{"compound": "barium trimolybdate", "space_group": "P2₁/c", "system": "substitutional Mn impurity at the Mo site (Mn_Mo)", "method": "ML-HSE06 hybrid DFT", "remark": "further charges may be stable", "(-1/0) defect level above the top of the valence band [eV]": 2.17}
{"compound": "ScLaO3", "space_group": "R-3", "system": "Mg on Sc's site", "method": "ML-r2SCAN with HSE06 band edges", "remark": "further charges may be stable", "(-1/0) defect level above the top of the valence band [eV]": 0.90}